# Approximate values from a learned model

Within ML-DFT-HSE06, the (111) face of Ga2SiF6 [Fm-3m, cubic] (from the bulk band edges) is found to have an ionization energy of 7.6 eV.